| compound | symmetry | case | theory | remark | result |
|---|---|---|---|---|---|
| TlC$_{2}$O$_{2}$ | P-1 | - | ML-r2SCAN | - | hole effective mass m$_{p}$* 2.13 m0 |
| Ag$_{3}$Cd$_{4}$VS$_{8}$ | P-4 | - | ML-HSE06 | - | predicted energy gap 1.19 eV |
| Ba$_{4}$Hf$_{3}$O$_{10}$ | I4/mmm | Ba/Hf site exchange, charge: 0 | ML-r2SCAN | - | close anti-site pair energy 6.16 eV |
| Y$_{3}$AsO$_{6}$ | Fmm2 | temperature: 300 K | ML-r2SCAN | - | lattice thermal conductivity κ$_{pure}$ of isotopically pure material 4.4 W/(m·K) |
| melt-quenched amorphous GeSiSe (atomic ratio Ge:Si:Se = 57:16:27) | - | - | ML-r2SCAN | a learned potential made the glass | low-frequency dielectric constant 17.8 |
| In$_{0.5625}$Ga$_{0.4375}$As$_{0.5}$Sb$_{0.5}$/Al$_{0.875}$Ga$_{0.125}$As$_{0.375}$Sb$_{0.625}$ interface, pseudomorphic on InP(001) | - | - | ML-HSE06 with spin–orbit coupling | this method failed a lab check | barrier height for electrons going from the first layer to the second layer 0.66 eV |
| GaSb$_{0.6875}$As$_{0.3125}$/In$_{0.1875}$Al$_{0.8125}$As$_{0.5625}$Sb$_{0.4375}$ interface, pseudomorphic on InP(001) | - | - | ML-HSE06 with spin–orbit coupling | this method failed a lab check | barrier height for holes going from the first layer to the second layer 0.56 eV |
| KBeP | P-6m2 | - | ML-HSE06 | - | predicted energy gap 1.79 eV |